formula & symmetry & case & functional & remark & result \\
\hline
crystalline Ti3HfN4 on amorphous Al2O3 with 4.5 O/nm² between them & - & - & ML-r2SCAN & a learned potential made the glass & unrelaxed work of adhesion 4.09 J m⁻² \\
melt-quenched amorphous cobalt-nickel-tantalum (74 at.% Co, 19 at.% Ni and 7 at.% Ta) & - & - & ML-r2SCAN & a learned potential made the glass; the modulus is about 15% above a fully relaxed glass's & tensile modulus 159 GPa \\
ordered Cs$_{0.5}$NaLi$_{1.5}$NbO$_{4}$ & P$\bar{3}$m1, No. 164 & - & ML-HSE06 & - & estimated electronic band gap 6.09 eV \\
Ca$_{2}$BaN$_{2}$ & C2/m, No. 12 & - & ML-r²SCAN and HSE06 & - & high-frequency dielectric constant 5.92 \\
Sr2RuO4 & I41/acd & (001) surface & ML-r2SCAN & - & ΔE_Cl* (r2SCAN) -1.07 eV \\
ZnMnS$_{2}$ & P$\bar{6}$2m, No. 189 & at 300 K & ML-r²SCAN+rVV10 & - & κ$_{L}$ (isotopically pure) 13.9 W/m·K \\
(Rb,Sc)O$_{x}$-inserted amorphous SiO$_{2}$/HfO$_{2}$ (inserted cations: 75% Rb, 25% Sc) & - & - & ML-r2SCAN & a learned potential made the glass; this method failed a lab check; the HfO2 is largely crystalline & ΔV$_{th}$ -1.669 V \\
ordered CdSe$_{0.5}$S$_{0.5}$ & P$\bar{4}$m2, No. 115 & Co atom occupying a Cd lattice site & ML-HSE06 & further charges may be stable & (+/0) charge transition level above the VBM 0.01 eV \\